Estimates for ideal, clean interfaces

orthorhombic NiGe (101)/hexagonal Be (0001) interface
functional: ML-estimated r2SCAN+rVV10
ideal work of separation: 3.05 J/m2

bcc Ta (110)/orthorhombic PbO (100) interface
functional: ML-estimated r2SCAN+rVV10
remark: this method failed a lab check: work of separation
ideal work of separation: 0.84 J/m2

cubic Cu3TaS4 (100)/sulvanite-type Cu3VSe4 (100) interface
functional: ML-estimated r2SCAN+rVV10
ideal work of separation: 1.25 J/m2

cubic YZn (111)/L12 HfIr3 (111) interface
functional: ML-estimated r2SCAN+rVV10
ideal work of separation: 3.79 J/m2

Zn (0001)/MnP-type PdSi (011) interface
functional: ML-estimated r2SCAN+rVV10
remark: this method has passed no lab check, and failed one on pairs that react
ideal work of separation: 1.71 J/m2

monoclinic TiS3 (001)/rhombohedral RbSmO2 (10-14) interface
functional: ML-estimated r2SCAN+rVV10
ideal work of separation: 0.67 J/m2

anti-Ruddlesden-Popper Ca4P2O (001)/orthorhombic Ba2PdF6 (100) interface
functional: ML-estimated r2SCAN+rVV10
ideal work of separation: 1.29 J/m2

fcc Au (110)/rhombohedral Bi (0001) interface
functional: ML-estimated r2SCAN+rVV10
ideal work of separation: 1.22 J/m2

P63/mmc Ru(10-11) on Pm-3m ErMg(100)
functional: ML-estimated r2SCAN+rVV10
ideal work of separation: 3.93 J/m2

fcc Al (100)/trigonal Ti2O (01-11) interface
functional: ML-estimated r2SCAN+rVV10
ideal work of separation: 2.58 J/m2

hexagonal Nb2GaC (0001)/trigonal SnS2 (0001) interface
functional: ML-estimated r2SCAN+rVV10
remark: this method failed a lab check: work of separation
ideal work of separation: 3.78 J/m2

fcc Pt (111)/β-PbF2 (111) interface
functional: ML-estimated r2SCAN+rVV10
remark: this method failed a lab check: work of separation
ideal work of separation: 0.78 J/m2

hexagonal BaAg5 (11-21)/cubic Xe (111) interface
functional: ML-estimated r2SCAN+rVV10
remark: this method failed a lab check: work of separation
ideal work of separation: 0.21 J/m2

Pmn21 WTe2(001) on I41/amd YVO4(100)
functional: ML-estimated r2SCAN+rVV10
remark: this method failed a lab check: work of separation
ideal work of separation: 0.34 J/m2

fcc Ag (110)/cubic PdCu3 (110) interface
functional: ML-estimated r2SCAN+rVV10
ideal work of separation: 2.47 J/m2

R-3c RhF3(01-12) on R-3 ZnSnF6(01-12)
functional: ML-estimated r2SCAN+rVV10
ideal work of separation: 1.63 J/m2

orthorhombic Ta5B6 (010)/tetragonal MoSi2 (001) interface
functional: ML-estimated r2SCAN+rVV10
ideal work of separation: 4.09 J/m2

cubic PbSe (111)/hexagonal Si3N4 (0001) interface
functional: ML-estimated r2SCAN+rVV10
ideal work of separation: 1.33 J/m2

tetragonal CuAl2 (101)/CsCl-type LiTl (110) interface
functional: ML-estimated r2SCAN+rVV10
ideal work of separation: 1.49 J/m2

trigonal Ag2F (10-10)/hexagonal LaCu2 (10-11) interface
functional: ML-estimated r2SCAN+rVV10
ideal work of separation: 2.73 J/m2

C15 YPt2 (110)/hexagonal Nb3Te4 (10-10) interface
functional: ML-estimated r2SCAN+rVV10
ideal work of separation: 2.05 J/m2

hexagonal NbB2 (10-11)/NiAs-type RhTe (10-11) interface
functional: ML-estimated r2SCAN+rVV10
ideal work of separation: 2.41 J/m2

orthorhombic CoGe2 (201)/hexagonal Ta2AlC (0001) interface
functional: ML-estimated r2SCAN+rVV10
ideal work of separation: 4.55 J/m2

rhombohedral KPrO2 (10-14)/trigonal BaMg2P2 (0001) interface
functional: ML-estimated r2SCAN+rVV10
ideal work of separation: 0.85 J/m2